Machine-learning estimates for real and hypothetical materials

Calculations on Al0.0625Ga0.9375As/In0.3125Ga0.6875As0.9375P0.0625 on InP(001) with ML-HSE06 with spin–orbit coupling (remark: this method failed a lab check) yield a barrier height for electrons going from Al0.0625Ga0.9375As to In0.3125Ga0.6875As0.9375P0.0625 of -0.20 eV.
With ML-r²SCAN with HSE06 band edges, we obtain for interstitial O in Be4RuPt3O12 (space group R-3c) (remark: further charges may be stable) a (0/+1) defect level above the top of the valence band of 0.50 eV.
Calculations on largely disordered Cd3Al/a-ZrO2, with 4.5 interfacial O atoms per nm² with ML-r²SCAN (remark: a learned potential made the glass; this method failed a lab check) yield a WF_eff of 4.10 eV.
Calculations on the (010) surface of Ba7SrHg2Te10 (space group P1) with ML-r²SCAN yield an ionization energy of 4.61 eV.